Formula	Symmetry	Method	Remark	Result
C<sub>18</sub>Br<sub>14</sub>BeN<sub>8</sub>	#2	ML-r²SCAN+rVV10	-	B<sub>0</sub> 12.5 GPa
amorphous Si50In25Mg14Au11 oxide	-	ML-r2SCAN	a learned potential made the glass	ε<sub>s</sub> 8.3